Output of a DFT surrogate for possibly hypothetical materials (not calculations)

## MgAl2C2(0001) [P-3m1]/Ba3V2O8(0001) [R-3m] heterointerface
ML-r²SCAN+rVV10 with HSE06 band edges results
valence band offset ΔEv (positive if lower in Ba3V2O8): 4.40 eV

## C18H14N4 in P-1
ML-r²SCAN+rVV10 results
hole effective mass mp*: 5.6 m_e

## DyZnGe in P63/mmc
ML-r2SCAN results
plasma frequency: 2.74 eV

## HgZn3F7 in P1, (10-1) slab
ML-r2SCAN results
surface energy: 0.40 J m⁻²

## Pt3Tl electrode on amorphous HfSiO4
ML-r2SCAN results
remark: a learned potential made the glass; this method failed a lab check
effective work function: 4.81 eV

## Pd3TiBa2Ge4 in P-4m2
ML-r2SCAN results
plasma frequency: 3.30 eV

## LaSe(100) [Fm-3m] on top of Al2O3(01-12) [R-3c], coincidence cell 2
ML-r²SCAN+rVV10 results
remark: this method failed a lab check
separation work: 0.89 J m⁻²

## film of HfNi2Si2 on Ge(001)
ML-r2SCAN results
energy per unit interface area: 1.21 J m⁻²